Machine-learning estimates, not calculations

P4/mbm Mo3B2(110) on P63/mmc Na3P(10-10) | ML-predicted r²SCAN+rVV10 (remark: this method failed a lab check: work of separation) | work of separation: 2.16 J/m²
cubic LuS (100) deposited on monoclinic CuAl (001) | ML-predicted r²SCAN+rVV10 | work of separation: 1.95 J/m²
CuPd (110)/CrB-type TaB (111) | ML-predicted r²SCAN+rVV10 (remark: this method has passed no lab check, and failed one on pairs that react) | work of separation: 4.07 J/m²
cubic SrF2 (111) deposited on NaCl-type KI (110) | ML-predicted r²SCAN+rVV10 | work of separation: 0.25 J/m²
Bi (0001)/HfO2 (101) (tetragonal zirconia type) | ML-predicted r²SCAN+rVV10 (remark: this method failed a lab check: a work of adhesion's change between two substrates) | work of separation: 0.34 J/m²
Pa-3 PdAs2(110) on P-3m1 Sc2C(0001) | ML-predicted r²SCAN+rVV10 | work of separation: 2.96 J/m²
Pm-3m CoAl(111) on Fm-3m Pt(100) | ML-predicted r²SCAN+rVV10 | work of separation: 4.99 J/m²
orthorhombic TiSi (001) deposited on CsCl-type YAg (110) | ML-predicted r²SCAN+rVV10 | work of separation: 2.33 J/m²
orthorhombic InGaN2 (010) [wurtzite (10-10)] deposited on tetragonal MgF2 (101) | ML-predicted r²SCAN+rVV10 | work of separation: 0.66 J/m²
orthorhombic ZrTe5 (021) deposited on CsCl-type HoRh (110) | ML-predicted r²SCAN+rVV10 | work of separation: 1.78 J/m²
cubic LaB6 (111) deposited on γ-Mg2GeO4 (111) | ML-predicted r²SCAN+rVV10 (remark: this method failed a lab check: work of separation) | work of separation: 1.94 J/m²
B2 NdZn (100) deposited on cubic FeNi3 (111) | ML-predicted r²SCAN+rVV10 | work of separation: 3.23 J/m²